Approximate values: calculated results with some random noise added.

Q: What is the approximate r²SCAN (VASP, unrelaxed) energy of segregation from the bulk for In-doped a-Co0.50Si0.50/Si contact sample 1 (dopant on Si site 2, layer 1, coordination: 3 Co + 4 Si)? A: -0.2 eV.
Note on diffusion of the Si_Zr-v_Zr complex in ZrO2 (P21/c, #14, monoclinic, 4- charge state): migration energy for two-dimensional diffusion in the (0 1 -1) plane with approximate r2SCAN is about 4.21 eV.
We report the approximate HSE06 (0/+) defect level above the top of the valence band for a Be substitutional adjacent to a P substitutional in C (Fd-3m, #227) as 1.07 eV.
Estimated p-type Schottky barrier for a monoclinic Ir4Si5 (001) contact on cubic Ge (111) (remark: this method failed a lab check: a barrier's change between two metals on one substrate) (approximate r²SCAN+rVV10 with HSE06 band edges): about -0.4 eV.
With approximate HSE06, the E_mig for 3D diffusion for As_i diffusion in MgO (Fm-3m, #225, rock-salt, 1- charge state) is about 0.84 eV.
For the solute energy difference (germanium interior minus silicon interior) of Be in place of Ge or Si at the interface of Ge on Si(110) (1.59×10¹⁴ per cm²), approximate HSE06 yields about -1.43 eV.
Approximate HSE06 E_bind for neutral defects (positive means attraction) for a Cl dopant on an O site adjacent to a Si dopant on an Al site in sapphire (Al2O3): about 2.9 eV.
Checked the approximate HSE06 (0/+) defect level below the bottom of the conduction band for a Si dopant on an In site adjacent to a Zn dopant on an In site in bixbyite In2O3 and got about 1.17 eV.
For NbO/InGaP2 (001) (remark: this method failed its lab check), we find the approximate r²SCAN with HSE06 band edges n-type Schottky barrier to be about 1.1 eV.
Modelling S_i diffusion in TiSrO3 (I4/mcm, #140, tetragonal, neutral charge state) with approximate HSE06, one finds that the E_mig for 3D diffusion is about 0.97 eV.
The predicted conduction band offset E_c(CaFI) − E_c(BiI3) for CaFI/BiI3 bilayer, using approximate r²SCAN+rVV10 with HSE06 band edges, is about 2.21 eV.
For monolayer SnS2 on a 1T-TaS2 electrode, the ideal work of separation (unrelaxed) expected from approximate r²SCAN+rVV10 is 0.31 J m⁻².
We consider diffusion of the Ga_Ti-v_Ti complex in TiO2 (I41/amd, #141, anatase, 5- charge state) (remark: The guest and the vacancy have formal charges of one sign, so they may repel, and be kept together only by the definition), for which the approximate HSE06 [0 1 0] migration barrier is about 2.50 eV.
With approximate HSE06, the segregation energy from bulk Ge for an interstitial Cl atom at the Si0.5Ge0.5-on-Ge(001) interface (1.55 x 10^14 cm^-2) (remark: the alloy is an ordered stand-in) is -0.20 eV.
